Estimated by a model fitted to DFT

formula	method	remark	work of separation [J/m²]
P6/mmm YSi2(10-11) on Cmcm ScGe(010)	ML-predicted r2SCAN+rVV10	-	1.7
BaMoO₃(110)/Si(110)	ML-predicted r2SCAN+rVV10	this method failed a lab check: work of separation	2
MoP(10-10)/TaON(100)	ML-predicted r2SCAN+rVV10	this method failed a lab check: work of separation	1.2
P2/c InNbO4(110) on I-42d CuGaS2(110)	ML-predicted r2SCAN+rVV10	-	1.1
FePt(001)/Sc₄C₃(100)	ML-predicted r2SCAN+rVV10	this method failed a lab check: work of separation	3.1
YCu₅(10-10)/Li₂Se(111)	ML-predicted r2SCAN+rVV10	this method failed a lab check: work of separation	0.8
Ir₃Ge₇(110)/Ta₆S(001)	ML-predicted r2SCAN+rVV10	-	4.8
ZrMo₂(111)/Cu₃Au(111)	ML-predicted r2SCAN+rVV10	-	3.9
HfTe₅(010)/Sm₂O₂S(0001)	ML-predicted r2SCAN+rVV10	this method failed a lab check: work of separation	0.3
Fd-3m CoCr2O4(100) on Fd-3m Ge(100)	ML-predicted r2SCAN+rVV10	-	2.1
NdCd(100)/LaCuO₃(10-14)	ML-predicted r2SCAN+rVV10	-	5.6
Ag₂BaS₂(10-11)/InP(100)	ML-predicted r2SCAN+rVV10	-	0.9
P63/mmc Ti3AlC2(0001) on C2/c SrAl4O7(100)	ML-predicted r2SCAN+rVV10	this method failed a lab check: work of separation	2.1
IrO₂(110)–Zr(0001) interface	ML-predicted r2SCAN+rVV10	this method has passed no lab check, and failed one on pairs that react	6.1
R-3m Ba2NF(10-14) on Cmc21 Ca3Ti2O7(100)	ML-predicted r2SCAN+rVV10	-	1.3
bcc W(110)/ZnF₂(110)	ML-predicted r2SCAN+rVV10	this method failed a lab check: work of separation	1.1
TiAl₃(001)/Sr₃P₄(110)	ML-predicted r2SCAN+rVV10	this method failed a lab check: work of separation	1.5
Zr(0001)/Ta₂Si(211)	ML-predicted r2SCAN+rVV10	-	4.1
MoN(10-10)/cubic PbTiO₃(100)	ML-predicted r2SCAN+rVV10	this method failed a lab check: work of separation	2.3
I4/mmm TaNi2(110) on P-3c1 Mg4Nb2O9(0001)	ML-predicted r2SCAN+rVV10	this method failed a lab check: work of separation	1.1
CaZrO₃(010)/VFeSb(100)	ML-predicted r2SCAN+rVV10	-	1.7
TaSi₂(11−21)–Ba(110) interface	ML-predicted r2SCAN+rVV10	this method has passed no lab check, and failed one on pairs that react	1.9
Im-3m W(111) on Pnma CaTiO3(010)	ML-predicted r2SCAN+rVV10	this method failed a lab check: work of separation	2.6
ZrSiS(001)/V₂AlC(0001)	ML-predicted r2SCAN+rVV10	-	3